Machine-learning estimates, not calculations

HfZrO4 (Pc), Sb_Hf-Na_i, alloy in an ordered configuration by estimated hybrid DFT (HSE06) → binding energy Eb (Fermi energy at mid-gap, positive = bound) -0.01 eV
tungstenite (WS2) (P6_3/mmc), Hf_W-Nb_W by ML-hybrid DFT (HSE06) → binding energy Eb (neutral defects, positive = bound) -0.05 eV
polar orthorhombic HfO2 (Pca2_1), Nb_Hf-W_Hf by ML-predicted hybrid DFT (HSE06) → binding energy Eb (Fermi energy at mid-gap, positive = bound) 0.07 eV
c-In2O3, N_O-Li_i by ML-hybrid DFT (HSE06) → binding energy Eb (N_O^+1 + Li_i^+1 -> (N_O–Li_i)^+2, positive = bound) -0.14 eV
rutile SnO2 (P4_2/mnm), F_O-Cr_i by surrogate hybrid DFT (HSE06) → binding energy Eb (Fermi energy at the valence band edge, positive = bound) -1.07 eV
4H-SiC (P6_3mc), Si_C-V_C by estimated hybrid DFT (HSE06) → binding energy Eb (Fermi energy at the valence band edge, positive = bound) 0.51 eV
diamond-cubic Ge, N_Ge-C_i by estimated hybrid DFT (HSE06) → binding energy Eb (Fermi energy at the valence band edge, positive = bound) 2.37 eV
cubic BAs (F-43m), Ge_B-Sc_B by surrogate hybrid DFT (HSE06) → binding energy Eb (neutral defects, positive = bound) -0.09 eV
bixbyite Sc2O3, Mg_Sc-Ni_i by ML-hybrid DFT (HSE06) → binding energy Eb (Fermi energy at the conduction band edge, positive = bound) 0.13 eV
wurtzite AlN (P6_3mc), B_Al-Mo_Al by surrogate hybrid DFT (HSE06) → binding energy Eb (B_Al^0 + Mo_Al^-2 -> (B_Al–Mo_Al)^-2, positive = bound) 0.6 eV
molybdenite (MoS2) (P6_3/mmc), Nb_Mo-Sr_Mo by ML-estimated hybrid DFT (HSE06) → binding energy Eb (Nb_Mo^-1 + Sr_Mo^-1 -> (Nb_Mo–Sr_Mo)^-2, positive = bound) -0.24 eV
CuAu-I ordered InGaAs2, C_As-N_As, alloy in an ordered configuration by ML-hybrid DFT (HSE06) → binding energy Eb (neutral defects, positive = bound) -0.19 eV
alpha-Al2O3 (R-3c), I on O's site next to Mn on Al's site by estimated hybrid DFT (HSE06) → binding energy Eb (I_O^-1 + Mn_Al^-2 -> (I_O–Mn_Al)^-3, positive = bound) 0.88 eV
InGaZnO4 (P2/m), N on O's site next to W on Ga's site, an ordered alloy by ML-hybrid DFT (HSE06) → binding energy Eb (neutral defects, positive = bound) 1.92 eV
diamond cubic Si (Fd-3m), Pd on Si's site next to interstitial Mn by estimated hybrid DFT (HSE06) → binding energy Eb (neutral defects, positive = bound) 1.56 eV
zinc-blende ZnS (F-43m), Sr_Zn-Mn_i by ML-hybrid DFT (HSE06) → binding energy Eb (neutral defects, positive = bound) 0.18 eV
beta-Si3N4, I_N-Sn_Si by ML-hybrid DFT (HSE06) → binding energy Eb (I_N^0 + Sn_Si^-2 -> (I_N–Sn_Si)^-2, positive = bound) 1.17 eV
hexagonal GaN, S_N-Zr_Ga by ML-estimated hybrid DFT (HSE06) → binding energy Eb (Fermi energy at the conduction band edge, positive = bound) -0.73 eV
h-BN (P63/mmc), Cl on N's site next to interstitial C by surrogate hybrid DFT (HSE06) → binding energy Eb (Cl_N^+1 + C_i^0 -> (Cl_N–C_i)^+1, positive = bound) 3.5 eV
2H-WSe2 (P63/mmc), In on W's site next to Ta on W's site by ML-predicted hybrid DFT (HSE06) → binding energy Eb (In_W^0 + Ta_W^-1 -> (In_W–Ta_W)^-1, positive = bound) 0.04 eV
β-Ga2O3 (C2/m), In on Ga's site next to interstitial Cu by estimated hybrid DFT (HSE06) → binding energy Eb (Fermi energy at the conduction band edge, positive = bound) 0.26 eV
antiferrodistortive SrTiO3, B_Ti-Sn_Ti by surrogate hybrid DFT (HSE06) → binding energy Eb (B_Ti^+1 + Sn_Ti^0 -> (B_Ti–Sn_Ti)^+1, positive = bound) 0.13 eV
rutile TiO2 (P4_2/mnm), C_O-V_Ti by estimated hybrid DFT (HSE06) → binding energy Eb (C_O^+6 + V_Ti^0 -> (C_O–V_Ti)^+6, positive = bound) 1.96 eV
cubic Y2O3 (Ia-3), Na on Y's site next to a vacancy of O by ML-predicted hybrid DFT (HSE06) → binding energy Eb (Fermi energy at mid-gap, positive = bound) 1.8 eV